These calculated values have been blurred a little, so none is exact

Formula & Symmetry & Case & Theory & Remark & Result \\
\hline
InGaZnO4 (indium gallium zinc oxide) & P2/m, monoclinic & Li_Zn–V_Ga complex, atomically ordered alloy & approximate hybrid DFT (HSE06) & the host may rearrange around Li_Zn–v_Ga(-1); Li_Zn–v_Ga(-3) can rearrange into a lower defect; Li_Zn–v_Ga can rearrange into a lower defect & trap level E_t − E_v (−/3−) 2.03 eV \\
alpha-quartz silicon(IV) oxide & - & point defect Cu_i & approximate hybrid DFT (HSE06) & the host may rearrange around Cu_i(-1) & trap level E_t − E_v (+/−) 6.4 eV \\
alpha-germanium & - & S_Ge–H_i complex & approximate hybrid DFT (HSE06) & at or just beyond a band edge in HSE06 & trap level E_t − E_v (+/−) 0.47 eV \\
wurtzite beryllium monoxide & P63mc, hexagonal & V_Be–V_O complex & approximate hybrid DFT (HSE06) & v_Be–v_O(-4) is lower with its parts further apart; v_Be–v_O(-4) may not be converged & trap level E_t − E_v (2−/4−) 9.65 eV \\
periclase (magnesium monoxide) & - & Ga_Mg–Ti_Mg complex & approximate hybrid DFT (HSE06) & - & trap level E_t − E_v (2+/+) 4.59 eV \\
w-aluminium nitride & - & Ge_Al–V_Al complex & approximate hybrid DFT (HSE06) & - & trap level E_t − E_v (−/2−) 2.4 eV \\
monoclinic HfO2 & P21/c & Ba on Hf's site next to a vacancy of O & approximate hybrid DFT (HSE06) & - & trap level E_t − E_v (0/−) 4.35 eV \\
diamond cubic elemental silicon & - & Bi_Si–N_i complex & approximate hybrid DFT (HSE06) & - & trap level E_t − E_v (2+/+) 0.56 eV \\
zinc-blende ZnSe & F-43m & Li on Zn's site next to a vacancy of Zn & approximate hybrid DFT (HSE06) & Li_Zn–v_Zn can rearrange into a lower defect & trap level E_t − E_v (−/2−) 0.64 eV \\
wurtzite gallium mononitride & - & C_Ga–F_N complex & approximate hybrid DFT (HSE06) & - & trap level E_t − E_v (2+/0) 2.92 eV \\
beta-gallia & - & N_O–Ti_Ga complex & approximate hybrid DFT (HSE06) & - & trap level E_t − E_v (+/0) 1.29 eV \\
baddeleyite (zirconium oxide) & - & La_Zr–V_O complex & approximate hybrid DFT (HSE06) & - & trap level E_t − E_v (+/0) 4.2 eV \\
4H-SiC & P63mc & Cl on C's site next to Ti on Si's site & approximate hybrid DFT (HSE06) & - & trap level E_t − E_v (3+/2+) 1.49 eV \\
zinc-blende gallium monoarsenide & - & N_As–V_As complex & approximate hybrid DFT (HSE06) & N_As–v_As can rearrange into a lower defect & trap level E_t − E_v (3+/+) 0.22 eV \\
cubic scandium(III) oxide & Ia-3, cubic & Al_Sc–N_O complex & approximate hybrid DFT (HSE06) & Al_Sc–N_O(+5) can rearrange into a lower defect; the host may rearrange around Al_Sc–N_O(+5) & trap level E_t − E_v (5+/4+) -0.01 eV \\